# Surrogate-model predictions for possibly hypothetical materials (not first-principles results)

We ran ML-r²SCAN+rVV10 with HSE06 band edges on Pbam Ca2SnO4(101) on Ima2 Ca2Al2O5(010) and found that its valence offset (film less substrate) is -0.54 eV.
When the radium magnesium oxide RaMg2O3 (P-3m1) is calculated with ML-DFT (r2SCAN), the electronic permittivity by r2SCAN is 3.94.